Predictions of a model fitted to DFT for real and hypothetical materials (not simulated directly)

As(01-12)/PdSe₂ monolayer junction by ML-r2SCAN+rVV10 → unrelaxed work of separation W_sep 0.35 J m-2
RhTe₂/BiOI monolayer junction by ML-r2SCAN+rVV10 → unrelaxed work of separation W_sep 0.24 J m-2
Pt(110)/phosphorene monolayer junction by ML-r2SCAN+rVV10 → unrelaxed work of separation W_sep 3.75 J m-2
Zn(0001)/BiOI monolayer junction by ML-r2SCAN+rVV10 → unrelaxed work of separation W_sep 0.32 J m-2
VN(100)/GaTe monolayer junction by ML-r2SCAN+rVV10 → unrelaxed work of separation W_sep 0.40 J m-2
Al(100)/MoSSe monolayer (S side down) junction by ML-r2SCAN+rVV10 → unrelaxed work of separation W_sep 0.49 J m-2
monolayer MoS2 on Ti(10-10) by ML-r2SCAN+rVV10 → unrelaxed work of separation W_sep 4.26 J m-2
CuZn(110)/ZrNCl monolayer junction by ML-r2SCAN+rVV10 → unrelaxed work of separation W_sep 0.28 J m-2
VTe₂/PtS₂ monolayer junction by ML-r2SCAN+rVV10 → unrelaxed work of separation W_sep 0.29 J m-2
monolayer WS2 on Mo(110) by ML-r2SCAN+rVV10 → unrelaxed work of separation W_sep 1.61 J m-2
monolayer GaTe on Ca2N by ML-r2SCAN+rVV10 → unrelaxed work of separation W_sep 1.48 J m-2
Ag(111)/MoTe₂ monolayer junction by ML-r2SCAN+rVV10 → unrelaxed work of separation W_sep 0.78 J m-2
Ag(111)/GaTe monolayer junction by ML-r2SCAN+rVV10 → unrelaxed work of separation W_sep 0.62 J m-2
NbSe₂/HfS₂ monolayer junction by ML-r2SCAN+rVV10 → unrelaxed work of separation W_sep 0.26 J m-2
PtTe₂/PdS₂ monolayer junction by ML-r2SCAN+rVV10 → unrelaxed work of separation W_sep 0.29 J m-2
monolayer WSSe (Se side down) on NiSi2(110) by ML-r2SCAN+rVV10 → unrelaxed work of separation W_sep 0.36 J m-2
monolayer MoTe2 on 1T-TaS2 by ML-r2SCAN+rVV10 → unrelaxed work of separation W_sep 0.34 J m-2
Rh(111)/Bi₂Se₃ monolayer junction by ML-r2SCAN+rVV10 → unrelaxed work of separation W_sep 1.67 J m-2
monolayer ZrNCl on Cd(0001) by ML-r2SCAN+rVV10 → unrelaxed work of separation W_sep 0.36 J m-2
PtTe/arsenene monolayer junction by ML-r2SCAN+rVV10 → unrelaxed work of separation W_sep 0.32 J m-2
Ag(100)/h-BN monolayer junction by ML-r2SCAN+rVV10 → unrelaxed work of separation W_sep 0.39 J m-2
PdBi₂/WSSe monolayer (Se side down) junction by ML-r2SCAN+rVV10 → unrelaxed work of separation W_sep 0.33 J m-2
NbC(100)/PtTe₂ monolayer junction by ML-r2SCAN+rVV10 → unrelaxed work of separation W_sep 0.88 J m-2
Cu(111)/PdS₂ monolayer junction by ML-r2SCAN+rVV10 → unrelaxed work of separation W_sep 1.29 J m-2
monolayer GeS on PtTe2 by ML-r2SCAN+rVV10 → unrelaxed work of separation W_sep 0.33 J m-2
Pd(100)/arsenene monolayer junction by ML-r2SCAN+rVV10 → unrelaxed work of separation W_sep 2.19 J m-2
Tl(0001)/BiOCl monolayer junction by ML-r2SCAN+rVV10 → unrelaxed work of separation W_sep 0.33 J m-2
Pd(110)/α-In₂Se₃ monolayer (tetrahedral In down) junction by ML-r2SCAN+rVV10 → unrelaxed work of separation W_sep 1.66 J m-2
CoSi₂(111)/GaSe monolayer junction by ML-r2SCAN+rVV10 → unrelaxed work of separation W_sep 0.32 J m-2
As(0001)/PtSe₂ monolayer junction by ML-r2SCAN+rVV10 → unrelaxed work of separation W_sep 0.29 J m-2
NbS₂/PdS₂ monolayer junction by ML-r2SCAN+rVV10 → unrelaxed work of separation W_sep 0.31 J m-2
monolayer α-In2Se3 (tetrahedral In down) on NiSi2(111) by ML-r2SCAN+rVV10 → unrelaxed work of separation W_sep 0.29 J m-2